All results below come from a machine-learned surrogate that estimates what the named method would give; none is a calculation or measurement. Some random noise has been added.

If estimated HSE06 is used for a defect pair of a substitutional S impurity at the Se site and a substitutional Sr impurity at the Zn site in zinc-blende ZnSe (F-43m), the resulting binding energy of the complex (neutral pair from neutral constituents, positive = bound) is about 0.6 eV.
Here the Eb (positive = bound) for neutral defects for a substitutional Br dopant next to interstitial Mn in diamond cubic Si (Fd-3m) is given by estimated HSE06 as about 1.60 eV.
Evaluating the segregation energy (final minus initial energy as the dopant leaves the semiconductor interior for the best interface site) for an extra Pd atom between lattice sites in the interfacial region of IrGe/SiGe(110) (remark: an idealized interface) with estimated r²SCAN gives -1.5 eV.
The binding energy of the complex (positive = bound) for neutral defects for Fe on Si's site next to O on Ge's site in zinc-blende SiGe (F-43m, an ordered alloy), according to estimated HSE06, is 1.9 eV.
For a complex of a Sc-on-Ga substitution and an Y-on-Ga substitution in wurtzite gallium mononitride, the binding energy of the complex for neutral defects (isolated defects minus complex) at the estimated HSE06 level of theory is 0.58 eV.
For the Mg–Zr complex (Mg_Si–Zr_i) in diamond cubic silicon (Fd-3m), we find the estimated HSE06 binding energy of the complex (neutral defects, positive means attraction) to be 2.2 eV.
For the binding energy of the complex (neutral pair from neutral constituents, energy released on pairing) for an Y–H defect pair (Y(Si)–H(i)) in zinc-blende Si0.5Ge0.5 (alloy in an ordered configuration), the estimated HSE06 value is 2.1 eV.
What does estimated HSE06 give for the neutral-interstitial binding energy of interstitial vanadium attached to a vacancy decorated with four Mg on adjacent substitutional sites in Si? about 2.35 eV.
The interfacial work of separation that estimated r²SCAN assigns to a layer of Ru(0001) on a substrate of MgGa<sub>2</sub>O<sub>4</sub>(001) (spinel structure) with Si at 7.2 atoms per nm² sandwiched between them (remark: not checked against measurements) is 1.16 J/m2.
When an interstitial Cu atom at the interface of Si(110) with an overlayer of V<sub>3</sub>Sn (relaxed from COD 1540204) (remark: an idealized interface) is treated with estimated r²SCAN, the interface segregation energy (referenced to the dopant inside the semiconductor, negative if the best interface site attracts it) is -1.60 eV.
In the case of an overlayer of Ga(010) on WSi<sub>2</sub>(101) (molybdenum disilicide structure) with F at 12.3 atoms per nm² at the buried interface (remark: this method has passed no lab check, and failed one on pairs that react), the relaxed work of separation (impurity left on the energetically preferred surface) from estimated r2SCAN+rVV10 is about 0.4 J/m2.
The estimated r2SCAN+rVV10 number for the relaxed work of separation of KTaO<sub>3</sub>(110) (cubic perovskite structure) coated with Rh(111), with F at an areal density of 5.9 nm^-2 at the boundary (remark: this method failed a lab check: a work of adhesion's change between two substrates) is 2.3 J/m2.
Here the interface segregation energy (referenced to the dopant inside the semiconductor, negative if the best interface site attracts it) for Bi occupying one Si site at the SiGe(100) face beneath a layer of CoSi<sub>2</sub> (remark: an idealized interface) is given by estimated r²SCAN as about -1.26 eV.
System: the Fe interstitial at the interface that Si(111) forms with IrO<sub>2</sub> (rutile type) (remark: an idealized interface); functional: estimated r²SCAN; interface segregation energy (referenced to the dopant inside the semiconductor, negative if the best interface site attracts it): -2.1 eV.
The entry for substitutional P at the interface of SiGe(100) with an overlayer of Sr<sub>5</sub>Si<sub>3</sub> (relaxed from COD 8101453) (remark: an idealized interface) records the estimated r²SCAN dopant segregation energy (positive if the dopant prefers the semiconductor interior to every interface site) as -2.06 eV.
With estimated r²SCAN, the work of separation after relaxation for Bi(0001) on NiSi<sub>2</sub>(110) (fluorite structure) with 2.14 ML of H where the two meet (remark: not checked against measurements) is 0.2 J/m2.
Density functional theory with estimated HSE06 puts the binding energy of the complex for neutral pair from neutral constituents (energy released on pairing) for the C–Pd complex (C$_\text{Ga}$–Pd$_\text{i}$) in gallium antimonide at about 0.33 eV.
